formula	symmetry	functional	estimated bandgap [eV]
Na3BaCa2BiSb2	Amm2	ML-HSE06	1.35
Ni2GeSe	Pmmn	ML-HSE06	0.00
Ca2SiMnO6	P21/c	ML-HSE06	2.95
ScH2F	No. 166	ML-HSE06	0.38
PbTi2SiO8	No. 19	an ML model of an optimally tuned hybrid with spin-orbit coupling	3.38
YAlH6	R-3m	ML-HSE06	2.93
Ba(NH3)2Br2	No. 166	ML-GW (G0W0@r2SCAN)	7.11
MgMnP2O7	Cm	ML-HSE06	5.61
ordered Zr0.75Ti0.25O2	No. 121	ML-HSE06	5.16
Cd3Ga8Si3Se8HF	No. 36	ML-HSE06+D3	1.62
RbCO2F	No. 11	ML-DD-RSH-CAM with spin-orbit coupling	10.72
Mg3Nb4O12F2	No. 15	ML-evGW0	5.99